Estimates, from a fitted model

compound | ML-estimated hardness [gigapascals]
Tb2S3O2F20 1.2
Ca2I2O 1.5
C0.8Co0.2 24
Y2Ge3 4.6
Pt2FeTe2 (#11) 2.8
Ag3Sm5Ba4Te4S9 2.2
ordered Sn0.5Ge0.5S2 2.1
WPd8 2.8
Er0.94Yb0.06 0.56
Cd3Hf5Pd (P63/mcm) 3.9
Co2Te3 3.6
MoPtCoC3 12
Al3C28 32
BaGeGa2CoS7 4.0
TaGe3 7.0
Ni1.04P0.193Sb1.737 5.6
MoFeNaClO4 (#11) 3.1
Pd4Ir2Pt2Si 3.5
Ba3CaPt2O6 6.0
Ru2C 10
PdFe4Co5 2.7
Pd2Ir6B 5.9
ScRh3B0.52C0.48 8
Mn0.8Co0.2O 5.6